Estimates, from a fitted model

Table. ML-estimated energy gap [eV].
FeAs2O4, 2.3
Fe0.07Cr1.93O3, 2.8
Cu$_{0.2}$CdIn$_{2.8}$Se$_{4}$ (copper cadmium indium selenide), 1.4
CoGdO3, 1.3
Cs$_{3}$ErP$_{1.98}$As$_{0.02}$O$_{8}$ [P$\bar{3}$m1], 6.7
Sr$_{3}$Si$_{0.4}$Ge$_{0.6}$O, 0.76
Ta$_{0.03}$Nb$_{0.97}$O$_{3}$ (tantalum niobium oxide), 3.2
Fe$_{2}$Si$_{3}$P$_{4}$, 0.8
CsYb$_{1.9}$Ti$_{0.1}$Ag$_{3}$Te$_{5}$, 0.77
CaHf(BO$_{3}$)$_{2}$, 6.5
GdY$_{2}$BrO$_{4}$, 5.2
Li$_{0.45}$Te$_{0.15}$Sn$_{2}$As$_{2}$, 0.61
Cs$_{2}$Sn$_{0.98}$Te$_{0.02}$Cl$_{6}$, 4.3
Li$_{2}$ZnSe$_{2}$ (lithium zinc selenide), 3.1
Na$_{3}$Er$_{3}$Si$_{7}$O$_{20}$, 7.0
Na$_{2}$Hg$_{3}$Ge$_{2}$Se$_{8}$, 2.0
KVSiGeO$_{7}$, 3.2
CdAsSe3, 1.8
Zn$_{0.9}$Cd$_{0.1}$S (zinc cadmium sulfide), 3.4
Sc$_{6}$MoO$_{12}$ (scandium molybdenum oxide) [R$\bar{3}$], 3.4
K$_{3}$Zr$_{2}$TbSe$_{8}$ (potassium zirconium terbium selenide), 1.6
Fe$_{2}$P$_{3}$I, 0.48
Al$_{1.73}$Ga$_{0.27}$O$_{3}$ (aluminum gallium oxide), 8.1
O$_{2}$Mo$_{0.05}$Se$_{2.95}$, 2.2
Fe$_{2}$S$_{3}$ (iron sulfide) [Ia$\bar{3}$], 0.72
Ba$_{2}$Cu$_{2}$PtSe$_{5}$ (barium copper platinum selenide), 1.0
Zn$_{0.97}$Cd$_{0.03}$Te (zinc cadmium telluride) [F$\bar{4}$3m], 2.2
EuNa$_{2}$SnSe$_{4}$ (europium sodium tin selenide), 2.0
BeS0.97Te0.03, 4.1
Ba$_{2}$Nb$_{0.2}$Sb$_{0.8}$CoO$_{6}$, 1.8
Bi$_{2}$S$_{2.95}$Se$_{0.05}$, 1.2
SnH$_{5}$CI$_{1.34}$Cl$_{1.66}$N$_{2}$, 2.3